Estimates for ideal, clean interfaces

Task: estimate the surrogate r2SCAN+rVV10 result for a film of P2₁/c La₂SiO₅ (100) on I4₁/a SrMoO₄ (112).
Answer: work of interfacial separation 1.26 J/m^2